Surrogate-model predictions

[ML-r2SCAN+rVV10] Tl(0001) on CaSnO3(001) (orthorhombic perovskite structure) (remark: this method failed a lab check: a work of adhesion's change between two substrates): ideal work of separation = 0.8 J m-2
[ML-r2SCAN+rVV10] P6₃/mmc Ti₂InN(0001)/Pm3̄n Nb₃Sn(111) junction: ideal work of separation = 3.9 J m-2
[ML-r2SCAN+rVV10] P41212 SiO2(101) on Fm-3m Rb2O(111): ideal work of separation = 1.2 J m-2
[ML-r2SCAN+rVV10] P-3m1 TiTe2(0001) on P63mc Ru7B3(0001): ideal work of separation = 2.3 J m-2
[ML-r2SCAN+rVV10] Fdd2 Y₃Ge₅(001)/P4/nmm ThOS(001) junction (remark: this method failed a lab check: work of separation): ideal work of separation = 0.9 J m-2
[ML-r2SCAN+rVV10] R3̄m BaSiF₆(112̄0)/Pmn2₁ Te₂SO₇(010) junction: ideal work of separation = 0.2 J m-2
[ML-r2SCAN+rVV10] R-3m RbDyS2(0001) on Fm-3m K2PtCl6(111): ideal work of separation = 0.4 J m-2
[ML-r2SCAN+rVV10] Zr(0001)/TaN-terminated ε-TaN-structured TaN(112̄1) interface (remark: this method has passed no lab check, and failed one on pairs that react): ideal work of separation = 4.2 J m-2
[ML-r2SCAN+rVV10] Hf(0001)/NiSi(210) interface (remark: this method has passed no lab check, and failed one on pairs that react): ideal work of separation = 3.8 J m-2
[ML-r2SCAN+rVV10] Fm3̄m Co₂FeSi(111)/R3̄m RbTbSe₂(101̄4) junction (remark: this method failed a lab check: work of separation): ideal work of separation = 1.4 J m-2
[ML-r2SCAN+rVV10] Fd3̄m Ge(110)/Fm3̄m HfO₂(110) junction: ideal work of separation = 1 J m-2
[ML-r2SCAN+rVV10] Pm3̄m PaIr₃(100)/P4/nmm LaSF(101) junction (remark: this method failed a lab check: work of separation): ideal work of separation = 2.1 J m-2